Surrogate-model predictions

| compound | theory | remark | work of separation [J/m²] |
|---|---|---|---|
| Ir(001) on Mo5Si3(101) (W5Si3 structure) | ML-predicted r2SCAN+rVV10 | this method has passed no lab check, and failed one on pairs that react | 5.45 |
| tetragonal Pd4S(001)/TiSi2(010) (Cmcm) stack | ML-predicted r2SCAN+rVV10 | - | 4.53 |
| cubic Co2MnGa(110)/cubic HoRh(110) stack | ML-predicted r2SCAN+rVV10 | - | 3.39 |
| tetragonal BaNb4O6(100)/orthorhombic LaAsTe(001) stack | ML-predicted r2SCAN+rVV10 | this method failed a lab check: work of separation | 2.06 |
| cubic Si(100)/tetragonal ZnGa2S4(100) stack | ML-predicted r2SCAN+rVV10 | - | 1.56 |
| hexagonal NbN(10-11)/cubic LiGa(111) stack | ML-predicted r2SCAN+rVV10 | - | 2.48 |
| cubic CrN(100)/cubic BaS(100) stack | ML-predicted r2SCAN+rVV10 | - | 0.79 |
| orthorhombic ZrPtGe(001)/tetragonal K2MgH4(001) stack | ML-predicted r2SCAN+rVV10 | this method failed a lab check: work of separation | 0.96 |
| cubic YAg(110)/hexagonal Nd(0001) stack | ML-predicted r2SCAN+rVV10 | - | 1.83 |
| cubic Cu(100)/cubic NdMg2(111) stack | ML-predicted r2SCAN+rVV10 | - | 2.44 |
| Pm-3n V3Si(111) on Fm-3m Li2S(111) | ML-predicted r2SCAN+rVV10 | this method failed a lab check: work of separation | 1.63 |
| cubic ScPt(110)/orthorhombic GdAlO3(001) stack | ML-predicted r2SCAN+rVV10 | this method failed a lab check: work of separation | 1.53 |
| cubic NbIr3(111)/hexagonal Zr2InN(0001) stack | ML-predicted r2SCAN+rVV10 | - | 5.37 |
| orthorhombic TaNi3(010)/orthorhombic ZrGe(110) stack | ML-predicted r2SCAN+rVV10 | - | 3.74 |
| cubic Rh(111)/cubic NbIr3(111) stack | ML-predicted r2SCAN+rVV10 | - | 5.75 |
| TiAl(101) coating on NbSi2(11−21) | ML-predicted r2SCAN+rVV10 | this method has passed no lab check, and failed one on pairs that react | 3.58 |
| P213 CoSi(110) on Pnma IrSi(101) | ML-predicted r2SCAN+rVV10 | - | 3.32 |
| Pnnm NiSb2(010) on Pnnm InS(101) | ML-predicted r2SCAN+rVV10 | this method failed a lab check: work of separation | 0.6 |
| orthorhombic Y3Ge5(001)/tetragonal In(001) stack | ML-predicted r2SCAN+rVV10 | - | 1.16 |
| cubic TbTe(100)/hexagonal SrCuAs(0001) stack | ML-predicted r2SCAN+rVV10 | this method failed a lab check: work of separation | 0.64 |
| tetragonal NbIr(110)/hexagonal TaGe2(10-10) stack | ML-predicted r2SCAN+rVV10 | - | 3.84 |
| I4/mcm Ta2Ni(211) on P63/mmc Ti2AlN(0001) | ML-predicted r2SCAN+rVV10 | - | 5 |
| cubic C(110)/trigonal Nd2O2Se(0001) stack | ML-predicted r2SCAN+rVV10 | - | 1.66 |
| orthorhombic Sr3GeO(100)/cubic ZnSe(110) stack | ML-predicted r2SCAN+rVV10 | - | 1.19 |